Estimates for ideal, clean interfaces

[estimated r²SCAN+rVV10] CrB(111) [Cmcm]/Al(111) [Fm-3m] interface: work of separation = 3.1 J/m²